Values estimated by a neural network:

| Formula | Symmetry | Case | Theory | Remark | Result |
|---|---|---|---|---|---|
| Im-3m Nb(110)/Fm-3m PbSe(110) junction | - | - | ML-r2SCAN+rVV10 | this method failed a lab check | ideal work of separation 2.32 J m⁻² |
| Im-3m Li(110) on P63/mmc BN(0001), fit 2 | - | - | ML-r2SCAN+rVV10 with HSE06 band edges | this method failed a lab check | n-SBH 1.12 eV |
| PtSe₂ monolayer/PdTe₂ | - | - | ML-r2SCAN+rVV10 | - | unrelaxed interfacial cleavage energy 0.31 J m⁻² |
| ScRh2 | P63/mmc | - | ML-r²SCAN | - | unscreened plasma frequency 3.23 eV |
| non-crystalline GeAsTeSe (atomic ratio Ge:As:Te:Se = 11:15:3:71) | - | - | ML-r²SCAN | a learned potential made the glass | zero-frequency dielectric constant 9.4 |
| non-crystalline Zr₂₂.₁Al₁₆O₄₉.₆N₁₂.₄ | - | - | ML-r2SCAN with HSE06's shift | a learned potential made the glass; this method failed a lab check | predicted optical band gap (Tauc) 3.91 eV |
| IrCo₂Si | P4/mmm | (001) facet | ML-r²SCAN | - | E_vac − EF 4.79 eV |
| Zr₂Mn₃Al₁₂Fe₃Rh | R-3m | - | ML-r²SCAN | - | unscreened plasma frequency 2.06 eV |
| Cu₃Lu electrode on SiO₂ | - | - | ML-r²SCAN | a learned potential made the glass | work of separation with slabs frozen at the interface geometry 1.67 J m⁻² |
| non-crystalline AlAsSe (atomic ratio Al:As:Se = 17:23:60) | - | - | ML-r2SCAN+D3 | a learned potential made the glass | predicted band gap excluding tail states 1.79 eV |
| Pb₂ZrTiO₆ | P4mm | In substitutional on Zr (In_Zr), under the most favorable growth conditions for the defect | ML-r2SCAN with HSE06 band edges | further charges may be stable | ΔHf (EF = E_VBM + Eg/2) -0.15 eV |
| Pna2₁ LiB₃O₅(210) on an Immm LiC(101) substrate | - | - | ML-r2SCAN+rVV10 with HSE06 band edges | - | VBO (LiB₃O₅ − LiC) -1.92 eV |